ML estimates for possibly hypothetical materials

ML-r2SCAN+rVV10 gives tetragonal K2TlSr2Cl7 in I4/mmm, No. 139 a formation energy from the elements of -2.39 eV/atom. ML-r2SCAN+rVV10 predicts that triclinic GaSnP4 in P-1, No. 2 has a formation energy from the elements of -0.15 eV/atom.